Surrogate-model predictions

{"formula": "Pnma CaH2(001) on Pnnm FeAs2(001)", "xc": "ML-estimated r²SCAN+rVV10", "work of separation [J/m²]": 1.36}
{"formula": "Sc5Si3(0001) [P6_3/mcm]/Ti(0001) [P6_3/mmc] interface", "xc": "ML-estimated r²SCAN+rVV10", "work of separation [J/m²]": 3.68}
{"formula": "Cmcm ZrSi(001) on Pnma Ca2Si(011)", "xc": "ML-estimated r²SCAN+rVV10", "remark": "this method failed a lab check: work of separation", "work of separation [J/m²]": 1.51}
{"formula": "CaCl2(110) [Pnnm]/MgF2(100) [P4_2/mnm] interface", "xc": "ML-estimated r²SCAN+rVV10", "work of separation [J/m²]": 0.63}
{"formula": "Ba2NF(0001) [R-3m]/CuGaSe2(110) [I-42d] interface", "xc": "ML-estimated r²SCAN+rVV10", "work of separation [J/m²]": 0.59}
{"formula": "PtTe(0001) [R-3m]/La2GeI2(0001) [R-3m] interface", "xc": "ML-estimated r²SCAN+rVV10", "remark": "this method failed a lab check: work of separation", "work of separation [J/m²]": 0.24}
{"formula": "Fm-3m TiC(100) on P63/mmc Ru2B3(10-10)", "xc": "ML-estimated r²SCAN+rVV10", "work of separation [J/m²]": 4.36}
{"formula": "PtSn(10-10) [P6_3/mmc]/IrSi(011) [Pnma] interface", "xc": "ML-estimated r²SCAN+rVV10", "work of separation [J/m²]": 2.63}